Estimates for ideal, clean interfaces

RuAl(110) on CeO2(111) (fluorite structure) by surrogate r²SCAN+rVV10 (remark: this method failed a lab check: a work of adhesion's change between two substrates) -> W_sep 2.02 J m⁻²
film of cubic MgTe₂ (100) on orthorhombic CsCuO (100) by surrogate r²SCAN+rVV10 -> W_sep 0.46 J m⁻²